Ga5RhCo2 (P-62m, hexagonal); ML-r²SCAN (remark: probably metallic, and in good metals electrons carry most of the heat); minimum lattice thermal conductivity 0.96 W/(m K)
V2GaC(10-10) (P6_3/mmc) on top of Rb2CaH4(001) (I4/mmm); ML-r2SCAN+rVV10; shortest distance across 1.83 Å